Estimates from a network trained on simulations for real and hypothetical materials:

Calculations on a-Si0.57Y0.36La0.07O1.785 with an ML model of a learned potential yield a density of 3.69 g/cm³. With an ML model of a learned potential, we obtain for a-Si0.56Ta0.26Y0.18OxNy (N/(N+O) = 0.22) a density of 4.53 g/cm³. Calculations on amorphous Ti63Sb27Sr10 oxynitride with 39% N with an ML model of a learned potential yield a density of 4.77 g/cm³. Calculations on a-Ge57S31Si12 with an ML model of a learned potential yield a density of 3.68 g/cm³. Calculations on a-Al8Ge41Sb35Te16 with an ML model of a learned potential yield a density of 5.35 g/cm³. Calculations on amorphous Ge9Ga10Te81 with an ML model of a learned potential yield a density of 5.47 g/cm³. With an ML model of a learned potential, we obtain for a-Si0.58Y0.17Al0.13Mg0.12O1.73 a density of 2.91 g/cm³. With an ML model of a learned potential, we obtain for a-As53S13Sb14Te20 a density of 4.94 g/cm³. Calculations on a-S16Te84 with an ML model of a learned potential yield a density of 5.49 g/cm³. With an ML model of a learned potential, we obtain for amorphous Si41Se6Te53 a density of 4.04 g/cm³. With an ML model of a learned potential, we obtain for a-Sr0.64Si0.36O1.36 a density of 3.90 g/cm³. With an ML model of a learned potential, we obtain for a-Ge25Si20Te55 a density of 4.72 g/cm³.